Approximate values from a learned model for known or invented materials.

ML-r2SCAN with hybrid band edges run on a-Ba0.7Mg0.3O/Si heterojunction (remark: a learned potential made the glass; this method failed a lab check) finished: electron barrier = 1.16 eV
ML-r2SCAN with hybrid band edges run on amorphous Tb1O1.29N0.14 on monolayer MoSe2 (remark: a learned potential made the glass; this method failed a lab check; 4f levels left out) finished: electron barrier = 2.71 eV
ML-r2SCAN with hybrid band edges run on amorphous Ta0.8La0.2O2.3 on Ga2AsP (remark: a learned potential made the glass; this method failed a lab check) finished: electron barrier = 0.98 eV
ML-r2SCAN with hybrid band edges run on a-N0.6Zr0.4O1.7/4H-SiC heterojunction (remark: a learned potential made the glass; this method failed a lab check) finished: electron barrier = 0.51 eV
ML-r2SCAN with hybrid band edges run on a-Si0.8Ho0.2O1.63N0.18/SiGe heterojunction (remark: a learned potential made the glass; this method failed a lab check; 4f levels left out) finished: electron barrier = 2.96 eV
ML-r2SCAN with hybrid band edges run on amorphous In0.7Lu0.3O0.91B0.39 on GaN (remark: a learned potential made the glass; this method failed a lab check) finished: electron barrier = -0.15 eV
ML-r2SCAN with hybrid band edges run on a-La0.6Al0.4Se1.5/4H-SiC heterojunction (remark: a learned potential made the glass; this method failed a lab check) finished: electron barrier = 0.39 eV
ML-r2SCAN with hybrid band edges run on a-Y0.7Sc0.3O1.5/4H-SiC heterojunction (remark: a learned potential made the glass; this method failed a lab check) finished: electron barrier = 0.14 eV
ML-r2SCAN with hybrid band edges run on amorphous Ba0.5Nb0.5O1.27N0.32 on GaN (remark: a learned potential made the glass; this method failed a lab check) finished: electron barrier = 1.38 eV
ML-r2SCAN with hybrid band edges run on a-Dy0.5Sn0.5O1.07N0.46/1L MoS2 heterojunction (remark: a learned potential made the glass; this method failed a lab check; 4f levels left out) finished: electron barrier = 0.98 eV
ML-r2SCAN with hybrid band edges run on a-Al0.5Sr0.5O1.5Tm0.17/3C-SiC heterojunction (remark: a learned potential made the glass; this method failed a lab check; 4f levels left out) finished: electron barrier = 2.86 eV
ML-r2SCAN with hybrid band edges run on a-Ga0.8Sn0.2O1.6/4H-SiC heterojunction (remark: a learned potential made the glass; this method failed a lab check) finished: electron barrier = -1.49 eV